Machine-learning estimates, not calculations

Crystal; Functional; Remark; Work of separation [J/m²]
film of Ga(010) on Ta₂O₅(111) (B-type pentoxide type); ML-predicted r²SCAN+rVV10; this method failed a lab check: a work of adhesion's change between two substrates; 0.9
VTc(111) with a BaAg₅(101̄0) overlayer; ML-predicted r²SCAN+rVV10; -; 2.6
I4/mmm Gd2BiO2(101) on Fm-3m Co2FeAl(111); ML-predicted r²SCAN+rVV10; -; 2.5
Fm-3m ScAs(100) on P-4m2 AlInP2(001) [zincblende (100)]; ML-predicted r²SCAN+rVV10; this method failed a lab check: work of separation; 1.4